Estimates, from a fitted model

# ML-estimated enthalpy of formation [eV per atom]; ML-estimated tensile modulus [GPa]; ML-estimated heat conductivity [W/(m K)]; ML-estimated melting point [kelvin]
TlIO2F2: -1.11 26 0.497 542
As4O9: -1.35 100 6.6 923
HgH: 0.18 21 9.6 349
NaAlH2C0.97N0.03O5: -2.02 73 2.14 870
TlNd7Sn3Te17: -1.15 55 0.60 1348
BiSe0.14S0.86I: -0.39 31 0.63 806
Ga2Si3Ni3O12: -2.37 240 4.95 1834
YPt5: -0.58 240 29.0 2212
SrV0.3P0.7O2.93: -3.09 110 1.75 1766
ZnPbO3: -1.27 120 4.03 1348
NbTbNi4: -0.37 190 18.4 1629
Ge3TeF18: -2.34 25 1.55 375
Ca2Ce2BN5: -1.50 140 5.3 1853
triclinic Li2S2O7 (P-1, No. 2): -1.87 42 1.97 660
Pt5.07Au0.93: 0.03 170 49.7 1681
AlH2: 0.00 38 13.2 531
Ge0.96Mg0.04: 0.00 90 9.0 864
CrOF: -2.65 180 8.3 1841
AlBrO: -2.54 66 5.6 1148
In2Ru2O7: -1.49 220 5.6 1713
HoBrO: -3.29 69 3.44 1703
Ta3Fe4TeO16: -2.24 220 4.66 1648
Sn0.2Te0.8Pt: -0.36 80 18.8 1334
LaFe2: 0.00 67 8.1 1260
Cs2AgLaCl6: -2.19 25 0.418 935
GdF2: -3.83 90 3.36 1576
Sr(AsS3)2: -0.61 35 1.51 914
LaZnO3: -2.74 150 4.17 1796
BrNi: -0.46 36 10.9 848
HoGaO3: -3.14 230 6.7 2112
Fm-3m Ca0.83Fe0.17O: -2.95 170 4.50 2104
LuNb3: -0.02 80 17.5 1937